Surrogate-model predictions

When Au (111)/SmSF (001) is calculated with ML-predicted r2SCAN+rVV10 (remark: this method failed a lab check: work of separation), the work of separation is 0.81 J/m^2.

We ran ML-predicted r2SCAN+rVV10 on Nb3Se4 (10-10)/CuBr (110) (remark: this method failed a lab check: work of separation) and found that its work of separation is 0.78 J/m^2.